rhombohedral ZnSb₂F₈ (No. 160) was studied in ML-r2SCAN, where its average electron effective mass equals 1.30 m_0.